ML-r2SCAN+rVV10 predicts that the pseudobrookite-type Ta₃N₅(110)–CuPd(110) interface (remark: this method failed a lab check) has a work of separation of 1.83 J/m².
ML-r2SCAN+rVV10 predicts that the TiO₂(001) (anatase type)–Cu(001) interface (remark: this method failed a lab check) has a work of separation of 1.20 J/m².
ML-r2SCAN+rVV10 gives the fluorite-type PbF₂(111)–Rh(001) interface (remark: this method failed a lab check) a work of separation of 0.97 J/m².
ML-r2SCAN+rVV10 predicts that the HfO₂(111) (baddeleyite type)–Re(0001) interface (remark: this method failed a lab check) has a work of separation of 1.56 J/m².
ML-r2SCAN+rVV10 predicts that the B-terminated CuAl2-type Mo₂B(001)–Cr(110) interface (remark: this method failed a lab check) has a work of separation of 4.82 J/m².
ML-r2SCAN+rVV10 gives Sr(001) on SrF2(111) (fluorite structure) (remark: this method failed a lab check) a work of separation of 0.41 J/m².
ML-r2SCAN+rVV10 predicts that RuAl(110) on Ta2C(01−12) (anti-CdI2 structure) (remark: this method failed a lab check) has a work of separation of 3.95 J/m².
ML-r2SCAN+rVV10 gives the Sc-terminated aluminium diboride-type ScB₂(0001)–Ag(001) interface (remark: this method failed a lab check) a work of separation of 2.78 J/m².
ML-r2SCAN+rVV10 predicts that Cu3Au(111) on Ta-ended Ta2B(001) (CuAl2 structure) (remark: this method failed a lab check) has a work of separation of 4.07 J/m².
ML-r2SCAN+rVV10 predicts that the W-terminated tungsten carbide-type WC(0001)–Hf(0001) interface (remark: this method failed a lab check) has a work of separation of 4.78 J/m².
ML-r2SCAN+rVV10 gives the tugarinovite-type MoO₂(010)–Ir(001) interface (remark: this method failed a lab check) a work of separation of 2.32 J/m².
ML-r2SCAN+rVV10 predicts that the SrO-terminated cubic perovskite-type SrTiO₃(001)–Na(110) interface (remark: this method failed a lab check) has a work of separation of 0.53 J/m².